Estimates, from a fitted model

Columns: ML-estimated volume per atom [Å³]; ML-estimated coefficient of thermal conductivity [W m⁻¹ K⁻¹]; ML-estimated modulus of rigidity [gigapascals]; ML-estimated Debye temperature θ_D [kelvin]; ML-estimated bulk modulus [GPa]
Na₈P₆Se₂O₂₃, 12.7 1.4 25.3 420 43.4
NiH₉C₂O₄F₂, 8.4 2.1 12.3 380 22.9
ScAgTe₂, 27 1.0 20.5 184 46.8
PrSi₂Cl₂, 24 9 22.7 275 42.2
Cs₃Fe₃P₄H₂O₁₇, 14.0 2.5 29.8 369 51
Ca₇Sn₁₃Pt₄, 25 13 28.4 223 68
Na₅TlCSe₃S₃, 25 0.64 9.1 181 20.5
RbBr3, 35 0.45 4.33 112 8.1
RbScTl2V2O8, 16.7 1.2 24.1 277 49.3
Rb₂La₃K₃Bi₂O₁₀, 19.5 1.0 26.0 266 50.1
EuBi, 35 4.5 19.5 147 40.5
Ca₃NiSi₂O₈, 12.2 2.6 54 563 117
F₆Hg₃S₂Zr, 17.6 0.76 17.6 191 39.0
CuC₂, 11.9 14 43.8 423 85
SrH7C5ClN2O4, 11.0 1.3 11.0 315 20.6
TmAl3Ho4O12, 11.7 3.1 95 510 183
CrAgAsS₃, 19.3 0.61 22.9 238 46.5
YbSnIr, 20 8 43.3 209 130
Ca₂Si₃HgO₉, 12.5 2.1 46.4 453 105
SnSbPt, 22 4.4 54 259 124
CuN₄O₄Br₂ (Pnma), 18.1 2.1 6.6 178 10.2
Ba₉MnBiH₆F₂, 28 1.0 14.2 171 24.9
K₁.₈Sr₀.₉₉₈Ce₀.₀₀₁PO₃.₂₀₁, 17.4 1.4 23.9 342 42.7
BeCu2GeTe4, 25 4.3 27.3 253 57
Na₃Ca₂AlO₆, 13.2 3.1 40.6 508 80
Ba₁₆Ga₂Se₇S₁₂, 31 1.1 22.7 220 43.4
Sc₀.₇₅Al₀.₂₅MoClO₄, 17.0 2.9 23.6 328 43.9
Ba₄Al₆TeO₁₆ (I4̄3m), 16.3 2.7 40.0 401 89
TaTi₁.₅V₀.₅, 17.2 13 35.3 218 136
Li₄NbP₃, 17.9 4.2 22.7 383 33.6
Na₄MnN₂C₅O₅, 14.6 1.9 14.7 321 31.9
KRbZrAg₂Se₄, 29 0.37 11.2 160 22.4